Machine-learning estimates, not calculations

Task: estimate the surrogate r2SCAN+rVV10 result for tetragonal BaMoO₄(001)/rhombohedral MnTiO₃(10-14).
Answer: work of separation (WoS) 0.89 J/m²

Task: estimate the surrogate r2SCAN+rVV10 result for rhombohedral Ge₄As₂Te₇(0001)/monoclinic Ca₃V₂O₈(100).
Answer: work of separation (WoS) 0.37 J/m²